Rough figures, taken from calculations and perturbed at random.

The ΔEv (antimonene relative to LaOCl) that approximate r²SCAN+rVV10 with HSE06 band edges assigns to LaOCl on antimonene (remark: this method failed a lab check: barrier for holes) is 3.2 eV.
Estimated ΔE (replacing Ge in Si0.75Ge0.25 atomic layer 6, with respect to the main interface site) for Se in place of Ge or Si at the interface of Si on Si0.75Ge0.25(001) (1.66×10¹⁴ per cm²) (remark: the alloy is an ordered stand-in) (approximate DFT (r2SCAN)): about -0.1 eV.
The segregation free energy at grain boundaries (ΔF_seg) obtained with approximate DFT (r2SCAN) for rhodium in hexagonal close-packed cobalt at 600 K is -0.21 eV.
Within approximate DFT (r2SCAN), the lowest energy found at a separation of 3.85 Å relative to the nearest-neighbor pair (charge state -1) for the B-Sn pair (B_Si–Sn_Si) in Si comes to about 0.21 eV.
Approximate hybrid DFT (HSE06) puts the complex binding energy (neutral pair from neutral constituents, positive if bound) for the P-vacancy pair (P_C–V_C) in 4H-CSi at 1.71 eV.
We consider the Si-vacancy pair (Si_Y–V_O) in C-type O3Y2 (remark: some electrons of Si_Y(-2) may be the host's own), for which the approximate hybrid DFT (HSE06) complex binding energy ((Si_Y-V_O) (q = -3) formed from Si_Y (q = -2) + V_O (q = -1), positive if bound) is about 2.00 eV.
Entry for In0.4375Ga0.5625P/In0.3125Ga0.6875P on GaAs(001): approximate HSE06 + SOC ΔEc (In0.3125Ga0.6875P relative to In0.4375Ga0.5625P) = about -0.02 eV.
The approximate r²SCAN+rVV10 with HSE06 band edges result for the n-type Schottky barrier of the NbC (100)–1L HfS2 interface (remark: this method failed a lab check: a barrier's change between two contacts, against spectra) is 0.55 eV.
Q: What is the approximate r²SCAN+rVV10 unrelaxed work of separation W_sep for monolayer MoSSe (S side down) on Ir(111)? A: about 1.51 J m⁻².
Here the ΔEv (CaIn2P2 relative to AlInAs2) for the CaIn2P2 (10-10)/AlInAs2 (100) [zincblende (110)] heterointerface is given by approximate r²SCAN+rVV10 with HSE06 band edges as 0.7 eV.
In approximate DFT (r2SCAN), the unrelaxed work of separation associated with crystalline HfMo on amorphous Al2O3 (remark: a learned potential made the glass) is about 3.7 J m⁻².
When Be on In's site next to Se on P's site in zinc-blende InP (F-43m) is treated with approximate hybrid DFT (HSE06), the complex binding energy ((Be_In-Se_P) (q = 0) formed from Be_In (q = -1) + Se_P (q = +1), positive if bound) is about 0.62 eV.
Modelling C in place of Ge or Si at the interface of Ge on Si(110) (0.8×10¹⁴ per cm²) with approximate DFT (r2SCAN), one finds that the segregation energy from bulk Si is about -0.12 eV.
The short answer is that the approximate hybrid DFT (HSE06) complex binding energy (neutral pair from neutral constituents, positive if bound) for the La-N pair (La_Hf–N_O) in ferroelectric orthorhombic HfO2 is about 2.01 eV.
Approximate r²SCAN+rVV10 with HSE06 band edges puts the ΔEv (Tm2O2S relative to SrS2) for the Tm2O2S (0001)/SrS2 (100) heterointerface (remark: 4f levels left out) at about -0.9 eV.
The approximate hybrid DFT (HSE06) result for the metastable acceptor level (0/-1) below Ec of the In-vacancy pair (In_Sn–V_O) in α-OSn is about 0.5 eV.
In approximate DFT (r2SCAN), the unrelaxed work of separation associated with a Bi gate electrode on a-ZrO2 (remark: a learned potential made the glass) is 0.40 J m⁻².
The approximate hybrid DFT (HSE06) result for the transition level (0/-2) below Ec of the O-Zn pair (O_P–Zn_Ga) in GaP is about 0.12 eV.
